Estimated by a model fitted to DFT

CrB-type NiB(010)/cubic PbTiO3(100) junction by surrogate r²SCAN+rVV10 (remark: this method failed a lab check: work of separation) → work of separation 1.08 J/m²
cubic TbHg(100)/palmierite-type Sr3V2O8(01-12) junction by surrogate r²SCAN+rVV10 (remark: this method failed a lab check: work of separation) → work of separation 1.46 J/m²